Estimates, from a fitted model

ML-estimated band gap [eV]:
Y2MgSbRhSe8 is 1.01
Nd2Zr2.5Hf0.5Mo9O36 is 3.28
RbAs5Se8 is 1.56
SeI2 is 1.52
Cs3Sb0.28Bi1.72Cl9 is 3.00
Ge(PdSe2)2 is 1.11
SrRbB5Se9 (space group P21/c) is 2.50
CsPHgO4 is 3.80
Si4Hg3N2Cl16 is 4.02
Cd8TeO7 is 1.49
RbSb(SO4)2 is 4.62
Sm3Si2Se8Br is 2.10
Cu0.93Cd2.15In0.93Se3.94S0.06 is 1.11
Ag0.77Na0.23AlS2 is 3.05
Mg0.04Cd0.96Ga2O4 is 3.61
Cs0.99Tl0.01GaSe3 is 2.06
Cu2HgBr4 is 2.19
AgLiPdO2 is 1.26
LaCdCu2S4 is 1.99
TmCd2Sn2BrO7 is 3.09
CsI0.95Cl0.05 is 6.04
KRb3Mo2O8 is 4.76
Mn0.32Zn0.68CN2 is 3.84
MgSn0.3P0.7SeS2 is 2.37
BeBr1.6I0.4 is 5.85
Cd4As2O3 (space group Pbca) is 1.14
Br0.94I0.06F5 is 4.05
Ba3TiFeO7 is 1.85
Gd0.7La0.3ScO3 is 5.86
YBiNa0.3O2.92 is 3.13
Ti0.95V0.05S3 is 0.93
BiI0.7Br0.3 (space group C2/m) is 0.14